Machine-learning estimates, not calculations

At the ML-r2SCAN+rVV10 level, P63mc CdBr2(0001) [4H polytype] on I4/mmm Ba2ZrO4(001) shows a work of separation of 0.27 J/m2.
According to ML-r2SCAN+rVV10, a film of 413 MAX phase AlTi₄N₃(0001) on cubic Si(111) (remark: this method failed a lab check: work of separation) has a work of separation of 4.03 J/m2.
At the ML-r2SCAN+rVV10 level, TiAl(101) on a Li₂O(110) (antifluorite type) substrate (remark: this method failed a lab check: a work of adhesion's change between two substrates) shows a work of separation of 1.39 J/m2.
At the ML-r2SCAN+rVV10 level, a film of body-centered cubic Na(100) on tetragonal TiAl(001) shows a work of separation of 1.06 J/m2.
According to ML-r2SCAN+rVV10, P4/mmm TiAl(001) on Immm RbO(013) (remark: this method failed a lab check: work of separation) has a work of separation of 0.39 J/m2.
At the ML-r2SCAN+rVV10 level, P4mm BaTiO3(110) on I4/mmm Na2HgO2(110) shows a work of separation of 0.77 J/m2.
At the ML-r2SCAN+rVV10 level, a film of TiAl3-type NbGa₃(001) on orthorhombic SrHfO₃(010) (remark: this method failed a lab check: work of separation) shows a work of separation of 1.2 J/m2.
At the ML-r2SCAN+rVV10 level, a film of cementite-type Cr₃C(010) on trigonal Ni₂In₃(0001) shows a work of separation of 3.58 J/m2.